Surrogate-model predictions

| Compound | Functional | W_sep [J/m^2] |
|---|---|---|
| film of Pm-3m ScPt₃(100) on P4₂/n Hf₃Ge(100) | ML-estimated r2SCAN+rVV10 | 5 |